β-Ga₂O₃/β-AlGa₀.₇₅In₀.₂₅O₃ interface on a (001) β-Al₀.₇₅Ga₁.₂₅O₃ substrate / an ML model of a dielectric-dependent hybrid + SOC (remark: this method failed a lab check) / ΔE_c (second layer relative to the first layer) 0.52 eV
PbTiO₃/AgTaO₃ interface on a (001) NdScO₃ substrate / an ML model of a dielectric-dependent hybrid + SOC (remark: this method failed a lab check) / ΔE_c (second layer relative to the first layer) 0.39 eV
SrZrO₃/Pb₀.₅Ba₀.₅ZrO₃ interface on a (001) KNbO₃ substrate / an ML model of a dielectric-dependent hybrid + SOC (remark: this method failed a lab check) / ΔE_c (second layer relative to the first layer) -0.81 eV
YScO₃/K₀.₅Ag₀.₅Nb₀.₅Sb₀.₅O₃ interface on a (001) LaInO₃ substrate / an ML model of a dielectric-dependent hybrid + SOC (remark: this method failed a lab check) / ΔE_c (second layer relative to the first layer) -2.36 eV
Ca₀.₅Pb₀.₅Zr₀.₅Hf₀.₅O₃/LaY₀.₇₅Ga₀.₂₅O₃ interface on a (001) SrSnO₃ substrate / an ML model of a dielectric-dependent hybrid + SOC (remark: this method failed a lab check) / ΔE_c (second layer relative to the first layer) 1.01 eV
β-Al₀.₅In₀.₂₅Ga₁.₂₅O₃/β-Al₁.₂₅In₀.₅Ga₀.₂₅O₃ interface on a (001) β-Ga₂O₃ substrate / an ML model of a dielectric-dependent hybrid + SOC (remark: this method failed a lab check) / ΔE_c (second layer relative to the first layer) 0.24 eV
β-AlGa₀.₇₅In₀.₂₅O₃/β-Al₀.₂₅In₀.₂₅Ga₁.₅O₃ interface on a (001) β-Al₀.₅Ga₁.₅O₃ substrate / an ML model of a dielectric-dependent hybrid + SOC (remark: this method failed a lab check) / ΔE_c (second layer relative to the first layer) -0.54 eV
LaScO₃/Y₀.₅La₀.₅ScO₃ interface on a (001) BaTiO₃ substrate / an ML model of a dielectric-dependent hybrid + SOC (remark: this method failed a lab check) / ΔE_c (second layer relative to the first layer) 0.08 eV
β-Ga₀.₇₅Al₁.₂₅O₃/β-Ga₁.₅Al₀.₅O₃ interface on a (−201) β-Al₀.₇₅In₀.₅Ga₀.₇₅O₃ substrate / an ML model of a dielectric-dependent hybrid + SOC (remark: this method failed a lab check) / ΔE_c (second layer relative to the first layer) -0.66 eV
AgNbO₃/Na₀.₅K₀.₅TaO₃ interface on a (001) Ba₀.₅Pb₀.₅Zr₀.₅Ge₀.₅O₃ substrate / an ML model of a dielectric-dependent hybrid + SOC (remark: this method failed a lab check) / ΔE_c (second layer relative to the first layer) 0.73 eV
KNbO₃/Bi₀.₅Y₀.₅ScO₃ interface on a (001) Ba₀.₅Pb₀.₅TiO₃ substrate / an ML model of a dielectric-dependent hybrid + SOC (remark: this method failed a lab check) / ΔE_c (second layer relative to the first layer) 2.15 eV
CaSnO3/La0.5Y0.5ScO3 on PbHfO3(001) / an ML model of a dielectric-dependent hybrid + SOC (remark: this method failed a lab check) / ΔE_c (second layer relative to the first layer) 2.47 eV